Estimated by a model fitted to DFT

formula	method	remark	interfacial work of separation [J/m²]
Cmcm LaRh(010) on Pnma LaScO3(001)	ML-predicted r2SCAN+rVV10	this method failed a lab check: work of separation	1.08
trigonal AgScSe2(10-12) grown on orthorhombic SrH2(001)	ML-predicted r2SCAN+rVV10	-	0.75
δ-NbN(100) grown on rock-salt PaN(100)	ML-predicted r2SCAN+rVV10	-	2.11
η′-Cu6Sn5(100) grown on orthorhombic P2O5(100)	ML-predicted r2SCAN+rVV10	this method failed a lab check: work of separation	0.38
perovskite Ti3AlC(110) grown on bcc W(110)	ML-predicted r2SCAN+rVV10	-	4.57
Ir(001) on an OsO2(101) (rutile type) substrate	ML-predicted r2SCAN+rVV10	this method has passed no lab check, and failed one on pairs that react	3.2
hexagonal WN(0001) grown on rhombohedral TlBiS2(0001)	ML-predicted r2SCAN+rVV10	this method failed a lab check: work of separation	1.12
B2 HoMg(100) grown on orthorhombic Ca2Ga2O5(110)	ML-predicted r2SCAN+rVV10	this method failed a lab check: work of separation	2.38
hexagonal Ti(0001) grown on rhombohedral La2GeI2(0001)	ML-predicted r2SCAN+rVV10	this method failed a lab check: work of separation	0.74
tetragonal V3B2(201) grown on tetragonal CuInSe2(110)	ML-predicted r2SCAN+rVV10	this method failed a lab check: work of separation	2.17
hexagonal Mg(10-10) grown on β-FeSi2(010)	ML-predicted r2SCAN+rVV10	this method failed a lab check: work of separation	1.95
fcc Ag(100) grown on orthorhombic NbB(010)	ML-predicted r2SCAN+rVV10	-	2.81
L12 Ni3Si(110) grown on monoclinic Nb2O5(100)	ML-predicted r2SCAN+rVV10	this method failed a lab check: work of separation	1.89
β-Mn-type Mo3Al2C(110) grown on orthorhombic Ti3B4(001)	ML-predicted r2SCAN+rVV10	-	3.8
orthorhombic SrCaSi(001) grown on fergusonite NdNbO4(22-1)	ML-predicted r2SCAN+rVV10	-	1.31
1T-PtTe2(0001) grown on tetragonal LiOH(001)	ML-predicted r2SCAN+rVV10	this method failed a lab check: work of separation	0.24
body-centered tetragonal In(101) grown on rhombohedral MgTiO3(0001)	ML-predicted r2SCAN+rVV10	this method failed a lab check: work of separation	0.63
pyroxene-type BiGaO3(001) grown on orthorhombic LaGaO3(100)	ML-predicted r2SCAN+rVV10	-	1.6
wurtz-kesterite Ag2ZnSiS4(010) grown on trigonal CaMg2As2(10-11)	ML-predicted r2SCAN+rVV10	-	0.63
rhombohedral InF3(10-14) grown on rock-salt NdN(100)	ML-predicted r2SCAN+rVV10	-	2.34
Fm-3m Pt(110) on Pm-3m KMgF3(110)	ML-predicted r2SCAN+rVV10	this method failed a lab check: work of separation	0.74
Pbcn W2C(010) on R-3m RbLuS2(10-14)	ML-predicted r2SCAN+rVV10	this method failed a lab check: work of separation	1.39
rhombohedral AlF3(10-14) grown on cubic TiNiSn(110)	ML-predicted r2SCAN+rVV10	-	0.97
hexagonal BaAgSb(10-10) grown on cubic ErAuSn(110)	ML-predicted r2SCAN+rVV10	-	1.17
hexagonal Pt2Ge(10-10) grown on cubic FeS2(100)	ML-predicted r2SCAN+rVV10	this method failed a lab check: work of separation	1.59
hexagonal Ta3AlC2(0001) grown on cubic InP(111)A	ML-predicted r2SCAN+rVV10	this method failed a lab check: work of separation	3.33
P4/mmm TaRu(110) on Fm-3m Li2Te(110)	ML-predicted r2SCAN+rVV10	this method failed a lab check: work of separation	1.39
Pnma MoO3(100) on Pnma BiCuS2(100)	ML-predicted r2SCAN+rVV10	-	0.47
rhombohedral SbI3(0001) grown on tetragonal PbTiO3(100)	ML-predicted r2SCAN+rVV10	-	0.4
Cmcm ScSi(001) on R-3m YOF(0001)	ML-predicted r2SCAN+rVV10	this method failed a lab check: work of separation	0.68
Fm-3m AcH2(110) on I-4 Zr3Te(101)	ML-predicted r2SCAN+rVV10	-	1.58
hexagonal Zr(0001) grown on cubic Si(110)	ML-predicted r2SCAN+rVV10	this method failed a lab check: work of separation	3.56